Properties predicted by machine learning for known or invented materials (not simulated directly).

ML-r²SCAN+U run on CrNiO₄ (Pmn2₁) (remark: without LO-TO splitting) finished: top zone-centre optical mode = 961 cm⁻¹